Estimated by a model fitted to DFT

ML-predicted r²SCAN+rVV10 gives CoF2(101) (P42/mnm) on a NaBiO3(0001) (R-3) substrate a work of separation of 0.45 J m-2.
ML-predicted r²SCAN+rVV10 predicts that Pb(001)/TaC(110) (remark: this method has passed no lab check, and failed one on pairs that react) has a work of separation of 2.09 J m-2.
ML-predicted r²SCAN+rVV10 gives InSe(0001) (R3m) on a Sr3P2O8(0001) (R-3m) substrate a work of separation of 0.25 J m-2.
ML-predicted r²SCAN+rVV10 gives Hf(0001) on WO3(001) (monoclinic tungsten trioxide structure) (remark: this method failed a lab check: a work of adhesion's change between two substrates) a work of separation of 3.23 J m-2.
ML-predicted r²SCAN+rVV10 predicts that Ni2B(110) (I4/mcm) on a Sr(10-10) (P63/mmc) substrate has a work of separation of 3.05 J m-2.
ML-predicted r²SCAN+rVV10 predicts that ZrPtGe(100) (Pnma) on a PtCoO2(0001) (R-3m) substrate has a work of separation of 6.11 J m-2.
ML-predicted r²SCAN+rVV10 gives NbAs(001) (I41md) on a K2SnCl6(110) (Fm-3m) substrate (remark: this method failed a lab check: work of separation) a work of separation of 1.92 J m-2.
ML-predicted r²SCAN+rVV10 predicts that ZnO(10-10) (P63mc) on a Ca4Sb2O(001) (I4/mmm) substrate has a work of separation of 1.23 J m-2.
ML-predicted r²SCAN+rVV10 predicts that Pm-3m LaSn3(100) on P63/m Ti3Se4(10-10) has a work of separation of 1.33 J m-2.
ML-predicted r²SCAN+rVV10 gives Nb(111) (Im-3m) on a Co2AlSi2(0001) (P-3m1) substrate a work of separation of 4.41 J m-2.
ML-predicted r²SCAN+rVV10 gives Fe(110)/Hf-ended SrHfO3(101) (remark: this method failed a lab check: a work of adhesion's change between two substrates) a work of separation of 1.63 J m-2.
ML-predicted r²SCAN+rVV10 gives TiH2(112) (I4/mmm) on a NbN(100) (Fm-3m) substrate a work of separation of 2.62 J m-2.
ML-predicted r²SCAN+rVV10 gives Zr(0001) on MoB2(10−14) (rhombohedral MoB2 structure) (remark: this method has passed no lab check, and failed one on pairs that react) a work of separation of 4.7 J m-2.
ML-predicted r²SCAN+rVV10 gives Na2Se(110) (Fm-3m) on a RuTe2(110) (Pa-3) substrate a work of separation of 0.6 J m-2.
ML-predicted r²SCAN+rVV10 predicts that Pb(111)/TiSi(110) (remark: this method has passed no lab check, and failed one on pairs that react) has a work of separation of 1.31 J m-2.
ML-predicted r²SCAN+rVV10 predicts that Cu(100) (Fm-3m) on a ScSi(010) (Cmcm) substrate has a work of separation of 2.49 J m-2.